These notes report only estimates from a machine-learned model of what the named methods would give, not calculations or measurements. Some random noise has been added.

This section concerns the Ru(0001)/PdCoO2(01-12) (delafossite structure) boundary decorated with N at 1/2 monolayer coverage (remark: this method has passed no lab check, and failed one on pairs that react), whose interfacial work of separation (both surfaces relaxed, impurity retained by the one that binds it more strongly) in estimated r2SCAN+rVV10 is 1.6 J/m2.
For C at an interstitial site and one Re atom in place of a host Ge atom on neighbouring sites in Ge, estimated HSE06 gives the pair binding strength (energy by which the neutral pair lies below its separate neutral constituents) as about 2.32 eV.
[estimated HSE06] The neutral-pair binding energy (positive when the pair is more stable than its separate neutral parts) for the nearest-neighbour configuration of Pt substituting for Si and the V_Si defect in zircon, ZrSiO4 is 4.5 eV.
For the Pt(111)/WO3(001) (monoclinic tungsten trioxide structure) boundary decorated with S at an areal density of 12.0 nm^-2 (remark: this method failed a lab check: a work of adhesion's change between two substrates), the work of separation after relaxation at the estimated r2SCAN+rVV10 level of theory is 0.6 J/m2.
The estimated HSE06 prediction for the total association energy (energy released when the vacancy and all dopants come together, all species neutral) of a monovacancy with four Se substituted in its first shell in Si is 10.74 eV.
The estimated HSE06 data give the total neutral-cluster binding energy for a single B3InV defect in Si (Fd-3m) as 3.5 eV.
The entry for the first-neighbour pair formed by interstitial Al and Bi occupying one B site in BAs (F-43m) records the estimated HSE06 pairing energy (isolated neutral defects minus neutral pair, positive if bound) as about -0.34 eV.
Applied to the first-neighbour pair formed by a single Zr interstitial and Ti occupying one Si site in silicon (remark: all defects neutral), estimated HSE06 gives the defect-pair binding energy as about 1.5 eV.
With the estimated HSE06 functional, the defect-defect binding energy for Ti occupying one Si site paired with As on the N sublattice at nearest-neighbour distance in Si3N4 (P63/m) (remark: all defects neutral) works out to about 1.3 eV.
